Surrogate-model predictions

crystal; symmetry; case; theory; result
4H-SiC; -; (Cr(i) + As(Si)) complex; ML-estimated HSE06; pairing energy for (As(Si)-Cr(i))^• from As(Si)^• + Cr(i)^× (positive if bound) 0.23 eV
α-Al2O3; R-3c; (La(Al) + Fe(Al)) complex; surrogate HSE06; pairing energy for EF at midgap (positive if bound) 0.31 eV
monoclinic HfO2; P21/c; interstitial Li next to interstitial N; estimated HSE06; pairing energy for (Li(i)-N(i))^× from Li(i)^• + N(i)′ (positive if bound) 0.64 eV
alpha-quartz SiO2; P3221; interstitial Cu next to interstitial Na; ML-estimated HSE06; pairing energy for neutral defects (positive if bound) 3.96 eV
monoclinic ZrO2; P2_1/c; (Zr(i) + B(Zr)) complex; ML-estimated HSE06; pairing energy for (B(Zr)-Zr(i))^× from B(Zr)′ + Zr(i)^• (positive if bound) 2.63 eV